compound, symmetry, case, method, RPBE-calculated oxygen adsorption energy ΔE_O* [eV]
ScMnRh2, P4/mmm, (112) surface plane, ML-RPBE, -0.99